Machine-learning estimates:

AlCuPd₂ [P4/mmm] by ML-r2SCAN → plasma frequency 5.12 eV
Rb8Ti9Sn4Ge3Te36 [P4bm] by ML-r2SCAN → hole mass 1.04 m_e
Ta5Sb4 on Si(111), with segregated Pt by ML-r²SCAN with HSE06 band edges (remark: this method failed a lab check) → electron barrier 0.57 eV
CuV₃MnGd₂O₅ [Cm] by ML-HSE06 → predicted band gap 0.73 eV
tetragonal Ba₂SnO₄(001) with a tetragonal BaWO₄(001) overlayer by ML-r²SCAN+rVV10 with HSE06 band edges → valence offset (film less substrate) -1.63 eV
ordered Mg₀.₅Cd₀.₅SnAs₂ [I-4], Ti incorporated on the Mg sublattice (Ti_Mg) by ML-r²SCAN+rVV10 with HSE06 band edges (remark: further charges may be stable) → transition level above valence band (0/-1) 1.18 eV
monolayer SnS on Nb2CS2 by ML-r²SCAN+rVV10 with HSE06 band edges (remark: this method failed a lab check) → electron barrier 1.90 eV
AlNaSe₂ [R-3m], (10-14) surface by ML-r²SCAN+rVV10 → ionization potential 5.46 eV
tetragonal LaOBr(001) on a monoclinic As₂Te₃(001) substrate by ML-r²SCAN+rVV10 (remark: this method failed a lab check) → work of separation 0.20 J/m²
K₂SnN₄·H₂Se [Pnma] by ML-r²SCAN+rVV10 → shear modulus 12.3 GPa
WInV₂Be₂O₁₁ [P2₁/c] by ML-PBEsol+U → electronic permittivity 5.24
Zr₃CaSr₂Se₃S₆ [P-1] by ML-r²SCAN+rVV10, quasi-harmonic to first order → mean linear thermal expansion at 300 K by r2SCAN 11.6 10⁻⁶/K
PdIrNi₅Be₅ [P1], (10-2) surface by ML-r2SCAN → surface energy 2.37 J/m²
TiSb₂/AlN(000-1) contact by ML-r2SCAN → interface energy 2.01 J/m²
junction between Zn₀.₄₃₇₅Cd₀.₅₆₂₅S₀.₅₆₂₅Te₀.₄₃₇₅ and Hg₀.₂₅Zn₀.₇₅S₀.₀₆₂₅Se₀.₉₃₇₅ (substrate: InP(001)) by ML-HSE06 + spin-orbit coupling (remark: this method failed a lab check) → electron barrier from the first layer into the second -0.37 eV
In₅As₃Se₃ [Cm] by ML-HSE06 → predicted band gap 0.93 eV